Surrogate-model predictions

Crystal & Space group & Case & Method & Remark & Result \\
\hline
BAs & F-43m & Na hopping via vacancies, zinc-blende, on B's site, paired with a vacancy of B, charge -1 & surrogate r2SCAN & - & migration barrier 3.8 eV \\
monoclinic ZrO2 & - & 1NN complex of one Ga atom in place of a host Zr atom with an empty Zr lattice site & ML-HSE06 & - & equilibrium binding energy at the conduction band's bottom -0.16 eV \\
rhombohedral LaAlO3 & - & complex of molybdenum in place of one aluminum atom and substitutional selenium on the oxygen sublattice & estimated HSE06 & - & complex binding energy, Mo_Al(+1) + Se_O(0) → Mo_Al–Se_O(+1) 0.37 eV \\
bixbyite In2O3 & - & Si on the In site beside Be on the In site & ML-HSE06 & shallow levels aren't counted & distance of the +2/+1 level below the conduction band 1.71 eV \\
hexagonal BN & - & Li on B's site next to interstitial Cl & surrogate HSE06 & shallow levels aren't counted & thermodynamic charge transition level (-1/-3) from the valence band 5.43 eV \\
α-Al2O3 & - & complex of a Be_Al substitution and germanium at an aluminum site & estimated HSE06 & shallow levels aren't counted & location of ε(-2/-4) above the valence band edge 8.09 eV \\
monoclinic Ga2O3 & - & Ti substituting for Ga as a nearest neighbour of Ti on the Ga sublattice & ML-estimated HSE06 & - & binding energy (positive if they attract) (Fermi level at the host's own trapped hole's level) -0.31 eV \\
fluorite CaF2 & - & Cl_F-Na_Ca pair & surrogate HSE06 & - & binding energy in the neutral charge state 1.83 eV \\
2H-WS2 & - & Se on the S sublattice and a single H interstitial on neighbouring sites & ML-estimated HSE06 & shallow levels aren't counted & +1/-1 charge-state transition energy above the VBM 1.13 eV \\
zinc-blende GaSb & - & extra Ga atom between lattice sites directly beside Al at a site normally held by Ga & surrogate HSE06 & - & equilibrium binding energy at the conduction band's bottom 0.2 eV \\
α-quartz SiO2 & - & substitutional N on the O site next to a single Te atom replacing O & ML-HSE06 & shallow levels aren't counted & charge transition level (+3/+2) below the conduction band minimum 7.5 eV \\
Cu2O & Pn-3m & Na_Cu-P_Cu pair & estimated HSE06 & shallow levels aren't counted & thermodynamic +1/0 level above the valence band 1.15 eV \\
hexagonal La2O3 & - & interstitial Ni atom in the first coordination shell of Zr at a site normally held by La & estimated HSE06 & shallow levels aren't counted & energy of the -1/-2 transition above the valence band top 5.06 eV \\
fluorite CeO2 & - & Li substituting for Ce next to P in place of one O atom & estimated HSE06 & - & energy gain upon Li_Ce(-3) + P_O(0) → Li_Ce–P_O(-3) 1.21 eV \\
bixbyite Y2O3 & - & one Fe atom in place of a host Y atom as a nearest neighbour of a single Ga atom replacing Y & estimated HSE06 & shallow levels aren't counted & E(+2/+1) − E_VBM 0.6 eV \\
rutile GeO2 & P42/mnm & 1NN complex of Sb at a site normally held by Ge with one C atom in an interstitial position & ML-HSE06 & shallow levels aren't counted & +5/+3 ionization level above the VBM 0.78 eV \\